According to ML-r²SCAN, a neutral P vacancy in BiBa2O2(PO4) (Cmcm) (P-rich) has an energy of formation of 12.48 eV. According to ML-r²SCAN, a neutral S-site vacancy in Pa$_3$NaS$_8$ (Pm$\bar{3}$m, #221) (S-rich regime) has an energy of formation of 1.90 eV. According to ML-r²SCAN, a neutral Co-site vacancy in inverse Heusler AlCoFe$_2$ (Co-rich regime) has an energy of formation of 1.12 eV. At the ML-r²SCAN level, a neutral La-site vacancy in TiLa$_{12}$O$_{20}$ (I23, #197) (La-rich regime) shows an energy of formation of 12.12 eV. At the ML-r²SCAN level, a neutral Y-site vacancy in Sc$_3$YO$_6$ (Ia$\bar{3}$, #206) (Y-rich regime) shows an energy of formation of 13.79 eV. According to ML-r2SCAN+U, a neutral K-site vacancy in Fe$_2$AgKCs$_4$F$_{12}$ (R$\bar{3}$m, #166) (K-rich regime) has an energy of formation of 4.56 eV. At the ML-r2SCAN+rVV10 level, a neutral Te-site vacancy in MnMg$_4$Te$_5$ (I$\bar{4}$, #82) (Te-rich regime) shows an energy of formation of 3.96 eV. According to ML-r²SCAN, a neutral Co-site vacancy in VCoS$_2$ (P$\bar{3}$m1, #164) (Co-rich regime) has an energy of formation of 0.17 eV. According to ML-r2SCAN+rVV10, a V$_{Te}^{0}$ center in orthorhombic BaAu$_2$GeTe$_4$ (I222, no. 23) (at the Te-rich extreme) has an energy of formation of 1.21 eV. At the ML-r²SCAN level, a neutral Sr-site vacancy in BaIr$_3$Sr$_2$Si$_4$ (P$\bar{4}$m2, #115) (Sr-rich regime) shows an energy of formation of 2.88 eV. According to ML-r2SCAN+rVV10, a neutral S vacancy in LaMo6Se6S2 (R-3) (S-rich) has an energy of formation of 3.49 eV. According to ML-r²SCAN, a neutral C-site vacancy in GaMn$_4$GeC$_2$ (P$\bar{6}$m2, #187) (C-rich regime) has an energy of formation of 0.43 eV. At the ML-r²SCAN level, a neutral S-site vacancy in FeNi$_2$S$_3$ (P$\bar{6}$2m, #189) (S-rich regime) shows an energy of formation of 2.10 eV. At the ML-PBEsol level, a neutral Y-site vacancy in NbY$_2$Si (Cmcm, #63) (Y-rich regime) shows an energy of formation of 2.84 eV. According to ML-r²SCAN, a neutral O vacancy in Ba3Ga3Ge2TaO14 (P321) (O-rich) has an energy of formation of 3.78 eV. According to ML-r2SCAN+D4, a neutral Te-site vacancy in GaPt$_2$GeTe$_8$ (P2/m, #10) (Te-rich regime) has an energy of formation of 0.82 eV.